formula, space group, case, theory, remark, result
P42/mnm SnO2(101) on Pnma YScO3(110), -, -, ML-r2SCAN+rVV10 with HSE06 band edges, -, valence band step from YScO3 to SnO2 -0.05 eV
CuNbS3, Pnma, "substitutional Ni on the Cu site, growth conditions giving the lowest defect formation energy", ML-r2SCAN with HSE06 band edges, further charges may be stable, formation energy with the Fermi level at midgap 0.41 eV
V2B3 on AlGaAs2(110), -, -, ML-DFT-r2SCAN, -, energy per unit interface area 1.85 J/m2
a-Al0.64La0.34Si0.02O1.51, -, -, ML-DFT-r2SCAN, a learned potential made the glass, estimated E_gap (incl. tail states) 4.14 eV